# Properties predicted by machine learning for possibly hypothetical materials (not simulated directly)

La2HfO4 in I4/mmm was studied in ML-HSE06, where its index of refraction equals 2.8.

the calcium beryllium titanium oxide CaBeTi2O6 in #26 was studied in ML-HSE06, where its index of refraction equals 2.1.

Within ML-HSE06, Tl2Bi2(SeO3)3F2 in #8 is found to have an index of refraction of 2.0.

the calcium yttrium platinum oxide CaY2PtO6 in #14 was studied in ML-HSE06, where its index of refraction equals 2.1.

the copper aluminum bromide CuAlBr4 in #112 was studied in ML-r2SCAN and r2SCAN+rVV10, where its index of refraction equals 1.9.

Within ML-HSE06, the francium molybdenum chloride Fr3Mo2Cl9 in #194 is found to have an index of refraction of 1.8.

Within ML-HSE06, Ba2AgCuS2F2 in #115 is found to have an index of refraction of 2.1.

Within ML-r2SCAN, ordered ZrPtSn0.5Ge0.5 in #122 is found to have an index of refraction of 4.0.

Pr3Si2S8I in #2 was studied in ML-r2SCAN, where its index of refraction equals 2.4.

Ba3(BO3)P in #194 was studied in ML-HSE06, where its index of refraction equals 2.1.

Within ML-HSE06, CaTiSi2O7 in P21 is found to have an index of refraction of 1.8.

CoSi3P3 in P21 was studied in ML-HSE06, where its index of refraction equals 3.8.

Within ML-HSE06, Na3Mg7Co8H35F7 in P1 is found to have an index of refraction of 1.8.

Within ML-r2SCAN+U and HSE06, Mo2Pb4O7(PO4)4 in #2 is found to have an index of refraction of 1.9.

BaW(PO4)2 in #2 was studied in ML-r2SCAN+U and HSE06, where its index of refraction equals 1.8.

SnP3O3F7 in #9 was studied in ML-HSE06, where its index of refraction equals 1.52.

Within ML-HSE06, the beryllium zinc platinum oxide Be3ZnPtO6 in #167 is found to have an index of refraction of 2.0.

Within ML-r2SCAN+U+rVV10 and HSE06, the lithium molybdenum chloride Li3Mo2Cl9 in #194 is found to have an index of refraction of 1.8.

Within ML-r2SCANh, of the electrons alone, at long wavelengths, La6Ga11NbO28 in C2 is found to have an index of refraction of 1.9.

Within ML-HSE06, CuBSiS4 in I-4 is found to have an index of refraction of 2.4.

Within ML-HSE06, the cesium lithium fluoride Cs3Li2F9 in #194 is found to have an index of refraction of 1.52.

HoTi2V2Ag2BO13 in C2/m was studied in ML-HSE06, where its index of refraction equals 2.1.

the lithium zinc fluoride LiZnF3 in #221 was studied in ML-HSE06, where its index of refraction equals 1.46.

ordered Sr0.5Ca0.5Se0.5S0.5 in #160 was studied in ML-r2SCAN and r2SCAN+rVV10, where its index of refraction equals 2.2.